# Surrogate-model predictions for possibly hypothetical materials (not first-principles results)

Y<sub>2</sub>SiO<sub>5</sub>(001) covered by Ta(110) | ML-r²SCAN+rVV10 with HSE06 band edges | electron barrier 2.47 eV
CaTiO<sub>3</sub>(001) covered by Re(0001) | ML-r²SCAN+rVV10 with HSE06 band edges | electron barrier 0.17 eV
BaF<sub>2</sub>(111) covered by Ir(001) | ML-r²SCAN+rVV10 with HSE06 band edges | electron barrier 4.16 eV
Cu(111) on In2O3(01−12) (corundum structure) | ML-r²SCAN+rVV10 with HSE06 band edges | electron barrier -0.03 eV
CoAl(110) on LiCl(001) (rock salt structure) | ML-r²SCAN+rVV10 with HSE06 band edges | electron barrier 4.10 eV
Ca-terminated CaSnO<sub>3</sub>(010) covered by Au(111) | ML-r²SCAN+rVV10 with HSE06 band edges | electron barrier 1.62 eV
LaScO<sub>3</sub>(010) covered by Al(111) | ML-r²SCAN+rVV10 with HSE06 band edges | electron barrier 2.16 eV
ZnAl<sub>2</sub>O<sub>4</sub>(001) covered by Pb(111) | ML-r²SCAN+rVV10 with HSE06 band edges | electron barrier 2.32 eV
NiAl(110) on KCl(001) (rock salt structure) | ML-r²SCAN+rVV10 with HSE06 band edges | electron barrier 3.65 eV
Al<sub>2</sub>SiO<sub>5</sub>(001) covered by Cu<sub>3</sub>Au(111) | ML-r²SCAN+rVV10 with HSE06 band edges | electron barrier 3.76 eV
Zr-terminated SrZrO<sub>3</sub>(101) covered by CuAu(101) | ML-r²SCAN+rVV10 with HSE06 band edges | electron barrier 2.29 eV
LaInO<sub>3</sub>(001) covered by Bi(0001) | ML-r²SCAN+rVV10 with HSE06 band edges | electron barrier 1.84 eV
Pt3Sn(111) on MgWO4(−111) (wolframite structure) | ML-r²SCAN+rVV10 with HSE06 band edges | electron barrier 1.13 eV
Mo(110) on ZrO2(101) (tetragonal zirconia structure) | ML-r²SCAN+rVV10 with HSE06 band edges | electron barrier 1.53 eV
Si<sub>2</sub>N<sub>2</sub>O(110) covered by Pt<sub>3</sub>Sn(111) | ML-r²SCAN+rVV10 with HSE06 band edges | electron barrier 4.69 eV
α-silicon nitride-type Si<sub>3</sub>N<sub>4</sub>(0001) covered by Bi(0001) | ML-r²SCAN+rVV10 with HSE06 band edges | electron barrier 3.97 eV
CuAu(101) on GaN(10−10) (wurtzite structure) | ML-r²SCAN+rVV10 with HSE06 band edges | electron barrier 1.58 eV
BaWO<sub>4</sub>(101) covered by Au(001) | ML-r²SCAN+rVV10 with HSE06 band edges | electron barrier 3.65 eV
Nb(110) on Ta2O5(110) (B-type pentoxide structure) | ML-r²SCAN+rVV10 with HSE06 band edges | electron barrier 0.73 eV
SnO2-terminated BaSnO<sub>3</sub>(001) covered by Fe(110) | ML-r²SCAN+rVV10 with HSE06 band edges | electron barrier -0.39 eV
Pb(111) on HfGeO4(001) (scheelite structure) | ML-r²SCAN+rVV10 with HSE06 band edges | electron barrier 1.41 eV
Ca-terminated CaZrO<sub>3</sub>(010) covered by Rh(111) | ML-r²SCAN+rVV10 with HSE06 band edges | electron barrier 2.37 eV
SrF<sub>2</sub>(111) covered by Tl(0001) | ML-r²SCAN+rVV10 with HSE06 band edges | electron barrier 3.02 eV
Na<sub>2</sub>O(110) covered by Pt(001) | ML-r²SCAN+rVV10 with HSE06 band edges | electron barrier 1.25 eV
Sr-terminated SrZrO<sub>3</sub>(010) covered by Bi(0001) | ML-r²SCAN+rVV10 with HSE06 band edges | electron barrier 3.04 eV
CdF<sub>2</sub>(110) covered by Ba(110) | ML-r²SCAN+rVV10 with HSE06 band edges | electron barrier -0.26 eV
SrHfO<sub>3</sub>(001) covered by Sb(0001) | ML-r²SCAN+rVV10 with HSE06 band edges | electron barrier 2.58 eV
Al-terminated LiAlO<sub>2</sub>(101) covered by CuAu(101) | ML-r²SCAN+rVV10 with HSE06 band edges | electron barrier 3.50 eV
Mg<sub>2</sub>SiO<sub>4</sub>(100) covered by Ni(111) | ML-r²SCAN+rVV10 with HSE06 band edges | electron barrier 3.57 eV
Li<sub>2</sub>O(111) covered by Pb(001) | ML-r²SCAN+rVV10 with HSE06 band edges | electron barrier 5.10 eV
AlPO<sub>4</sub>(10−12) covered by Ba(110) | ML-r²SCAN+rVV10 with HSE06 band edges | electron barrier 1.61 eV
RuAl(110) on Zr-ended CaZrO3(010) (orthorhombic perovskite structure) | ML-r²SCAN+rVV10 with HSE06 band edges | electron barrier 2.28 eV